crystal & method & remark & estimated gap with tail states [eV] \\
\hline
glassy Si$_{0.8}$Ta$_{0.13}$Al$_{0.07}$O$_{1.48}$N$_{0.37}$ & ML-HSE06 & a learned potential made the glass & 3.8 \\